Surrogate-model predictions

| Crystal | System | Functional | Result |
|---|---|---|---|
| 4H-SiC | interstitial C atom in the first coordination shell of Ti substituting for Si | ML-HSE06 | complex binding energy, Ti_Si(0) + C_i(+1) → Ti_Si–C_i(+1) 0.96 eV |
| polar orthorhombic HfO2 | complex of Be at a Hf site and a missing O atom | surrogate HSE06 | defect-pair binding energy for Be_Hf(-2) + v_O(0) → Be_Hf–v_O(-2) 0.32 eV |